# A fitted model's guesses for known or invented materials (not calculations)

| crystal | functional | contact potential [eV] |
|---|---|---|
| tetragonal Nb5Te4 (100)/β-Mo2N (001) stack | ML-r2SCAN+rVV10 | 0.46 |
| orthorhombic ZrPtGe (100)/tetragonal titanium trialuminide (001) stack | ML-r2SCAN+rVV10 | -0.71 |